Approximate values: calculated results with some random noise added.

Modelling a SrHf0.25Zr0.75O3/KTaO3 heterostructure grown on SrZr0.75Hf0.25O3(001) (remark: this method failed a lab check: barrier for electrons) with approximate dielectric-dependent hybrid + spin-orbit coupling, one finds that the band offset CBM(second layer) − CBM(first layer) is -2.04 eV.
Our approximate dielectric-dependent hybrid + spin-orbit coupling estimate of the band offset CBM(second layer) − CBM(first layer) for a LaSc0.75Al0.25O3/Ag0.5K0.5NbO3 heterostructure grown on LaAl0.25Sc0.75O3(001) (remark: this method failed a lab check: barrier for electrons) is -3.14 eV.
The approximate r2SCAN+rVV10 with HSE06 band edges prediction for the band offset CBM(film) − CBM(substrate) of hexagonal MoSe2(0001) covered by tetragonal NbO2(100) is -0.12 eV.
The approximate HSE dopant energy on the Ga lattice site in the second In0.5Ga0.5As atomic layer from the interface, relative to the primary interface site for Zn incorporated on Ga or In sites at the In0.5Ga0.5As/InP(001) heterojunction interface (1.43×10¹⁴ per cm²) is about 0.00 eV.
When the C–C complex (C_O–C_O) in monoclinic HfZrO4 (Pc, an ordered alloy) (remark: a level of C_O–C_O may be missing) is treated with approximate HSE, the complex binding energy (positive if bound) for neutral defects is 5.2 eV.
The approximate r²SCAN number for the charge-state transition level (4+/3+) referenced to the VBM of the Cl–N complex (Cl_C–N_C) in 4H-SiC (P63mc) (remark: Cl_C–N_C(+4) may not be converged) is 0.58 eV.
What does approximate HSE06 + spin-orbit coupling give for the band offset VBM(first layer) − VBM(second layer) of a Hg0.5Zn0.5Se0.5Te0.5/GaSb heterostructure grown on GaSb(110)? about -0.58 eV.
If you need the dopant energy at the interface relative to that in bulk In0.5Al0.5As for Sb in place of As or P at the interface of In0.5Al0.5As on InP(001) (0.72×10¹⁴ per cm²), approximate r²SCAN gives -0.11 eV.
Going by approximate PBE0, the charge-state transition level (0/−) referenced to the VBM for S on N's site next to Y on Al's site in wurtzite AlN (P63mc) (remark: at or just beyond a band edge in HSE06) should be about 5.73 eV.
In approximate r2SCAN with HSE06 band edges, the electron barrier height associated with LaSi2 in contact with O-terminated diamond(110) (remark: this method failed its lab check) is 2.72 eV.
As for a SrFI/GaS heterobilayer, the band offset CBM(top layer) − CBM(bottom layer) with approximate r2SCAN+rVV10 with HSE06 band edges comes out at 2.20 eV.
For diffusion of interstitial Sb in cubic In2O3 (Ia-3, bixbyite, q = +5) (remark: In r2SCAN a form with the displaced host atom further from the guest, or the host further rearranged, lies up to 1.4 eV below the lowest compact form), the approximate HSE 3D migration barrier is about 1.49 eV.
Modelling a Ga0.8125Al0.1875As/Al0.9375In0.0625As heterostructure grown on GaAs(001) with approximate HSE06 + spin-orbit coupling, one finds that the band offset VBM(first layer) − VBM(second layer) is 0.4 eV.
Note on diffusion of interstitial P in rhombohedral LaAlO3 (R-3c, rhombohedral, q = -1) (remark: r2SCAN's barrier changed by -0.32 eV from the smaller supercell to the larger, so it may not be converged in the cell's size): 3D migration barrier with approximate r²SCAN is 0.8 eV.
Within the approximate HSE06 + spin-orbit coupling approximation, the band offset VBM(first layer) − VBM(second layer) for a GaSb/In0.625Al0.3125Ga0.0625As0.8125Sb0.1875 heterostructure grown on GaSb(001) takes the value 0.5 eV.
With approximate r2SCAN with HSE06 band edges, the hole barrier height for Ti3Pt5 in contact with 3C-SiC(110) (remark: this method failed its lab check) is about 1.01 eV.
